Surrogate-model predictions for known or invented materials (not first-principles results):

ML-r²SCAN+U gives YZrSbO6 (Pna21, No. 33) a hole effective mass of 5.4 m₀. ML-r²SCAN+rVV10 predicts that C6H8CdN10S2 (P21/c) has a hole effective mass of 7.4 m₀. ML-r²SCAN+rVV10 predicts that K3SnSe3 (P21/c) has a hole effective mass of 1.90 m₀. ML-DFT-r2SCAN predicts that Ba5Sr10Pa3P5N10 (C2/m, No. 12) has a hole effective mass of 1.21 m₀. ML-r²SCAN+rVV10 gives the sodium silver yttrium chloride NaAg2YCl6 (R3, No. 146) a hole effective mass of 3.3 m₀. ML-DFT-r2SCAN gives K5ReSb2F16 (P31m, No. 157) a hole effective mass of 38 m₀. ML-r²SCAN+U predicts that Ga2LuCrO6 (R3) has a hole effective mass of 5.8 m₀. ML-r²SCAN+rVV10 predicts that C10H6O4N4 (Fmmm, No. 69) has a hole effective mass of 2.74 m₀. ML-r²SCAN+rVV10 gives C23H14O3 (P-1, No. 2) a hole effective mass of 7.6 m₀. ML-r²SCAN+rVV10 predicts that Cs2KPuBr6 (Fm-3m) has a hole effective mass of 21.7 m₀. ML-DFT-r2SCAN gives the barium indium iridium oxide Ba4InIrO8 (Cmmm, No. 65) a hole effective mass of 6.7 m₀. ML-r²SCAN+U+rVV10 gives Ni(NH3)2Cl2 (Immm, No. 71) a hole effective mass of 2.26 m₀. ML-r²SCAN+U gives the copper nickel tungsten oxide CuNiWO6 (P42nm, No. 102) a hole effective mass of 2.01 m₀. ML-r²SCAN+U predicts that CaMn2O(PO4)2 (Pnma) has a hole effective mass of 2.37 m₀. ML-r²SCAN+U+rVV10 gives Sr2PbMnBr8 (P2/m) a hole effective mass of 1.62 m₀. ML-DFT-r2SCAN predicts that CuAl2SiBS7 (P31) has a hole effective mass of 3.3 m₀. ML-r²SCAN+rVV10 predicts that K2Sr3Ti4O11F2 (I4/mmm, No. 139) has a hole effective mass of 2.02 m₀. ML-r²SCAN+rVV10 predicts that ordered Cs0.5Na0.125K0.375H (R-3m, No. 166) has a hole effective mass of 1.12 m₀. ML-DFT-r2SCAN gives the scandium aluminum selenide ScAlSe3 (C2/m, No. 12) a hole effective mass of 0.76 m₀. ML-r²SCAN+rVV10 gives Rb4HI2Br (P2/m, No. 10) a hole effective mass of 10.2 m₀. ML-DFT-r2SCAN gives K2Al2H2O3 (C2/m, No. 12) a hole effective mass of 3.15 m₀. ML-r²SCAN+U gives the nickel niobium fluoride NiNbF6 (P-1, No. 2) a hole effective mass of 19.1 m₀. ML-r²SCAN+rVV10 predicts that the cesium cadmium titanium selenide Cs2CdTiSe4 (Fddd, No. 70) has a hole effective mass of 1.77 m₀. ML-r²SCAN+U+rVV10 gives the rubidium mercury nickel fluoride Rb2Hg2NiF8 (P-1, No. 2) a hole effective mass of 5.5 m₀.